Values estimated by a neural network for materials that may not exist.

Within ML-DFT (r2SCAN), RuZn10Sc9 [P2/m] is found to have an orientation-averaged linear expansion coefficient α(300 K) of 13.4 ppm/K.
PdLaGe [I41md] was studied in ML-DFT (r2SCAN), where its orientation-averaged linear expansion coefficient α(300 K) equals 10.6 ppm/K.